Neural-network predictions for real and hypothetical materials

When a-Se₀.₆₂Sb₀.₃₃P₀.₀₅ is calculated with ML-r²SCAN (remark: a learned potential made the glass), the static dielectric constant ε0 is 25.5. We ran an ML model of a learned potential on amorphous Ge11Ga9Se37Si43 and found that its mass density (ρ) is 3.78 g/cm³. We ran ML-r²SCAN on a titanium monosilicide/diamond (100) Schottky junction and found that its interfacial energy γ is 3.35 J/m². When the (0001) surface of AgWAsO₆ [#163] (from the bulk band edges) is calculated with ML-r²SCAN, the ionization potential (IP) is 5.43 eV. We ran ML-r²SCAN on largely disordered Hf3V on amorphous Al2O3 (remark: a learned potential made the glass) and found that its unrelaxed work of separation is 4.36 J/m². When TaNbTe [#129] is calculated with ML-PBEsol + SOC, the electrical resistivity at 300 K is 114 micro-ohm cm. When BaCaSi [R3] is calculated with ML-HSE, the optical dielectric constant is 13.5. When Sr₂MgTe₃O₁₂ [#166] is calculated with ML-r²SCAN, the bulk modulus is 103 GPa. We ran ML-r2SCAN+rVV10 on Fm-3m NaCl(100) on P63/mmc SrAgP(10-10) (remark: this method failed a lab check) and found that its separation work is 0.33 J/m². We ran ML-r2SCAN+rVV10 on beryllium (0001) bonded to lanthanum scandate (010) (remark: this method failed a lab check) and found that its ideal work of separation (W_sep) is 1.45 J/m². When the (101̄7) surface of TlScSe₂ [#166] is calculated with ML-r2SCAN+rVV10, the surface energy γ is 0.49 J/m². We ran ML-r2SCAN+rVV10 on ZnSc2O4 [Fd-3m] and found that its isotope-pure κph at T = 300 K, averaged over directions (BTE, r2SCAN) is 16.0 W/(m K).